{"compound": "magnesium titanate (01-12) (R-3)/zinc diarsenide (100) (P2_1/c) interface", "method": "ML-r2SCAN+rVV10 with HSE06 band edges", "VBO (MgTiO3 − ZnAs2) [eV]": -3.78}
{"compound": "tin disulfide (0001) (P-3m1)/Ba2OTe(001) (P4/nmm) interface", "method": "ML-r2SCAN+rVV10 with HSE06 band edges", "VBO (SnS2 − Ba2OTe) [eV]": -1.88}
{"compound": "P3121 Te(10-10) on P4/nmm SrHCl(001)", "method": "ML-r2SCAN+rVV10 with HSE06 band edges", "VBO (Te − SrHCl) [eV]": 2.18}
{"compound": "PZT 50/50 (110) (I4mm) [perovskite (100)]/germanium telluride (11-20) (R3m) interface", "method": "ML-r2SCAN+rVV10 with HSE06 band edges", "VBO (Pb2ZrTiO6 − GeTe) [eV]": -2.12}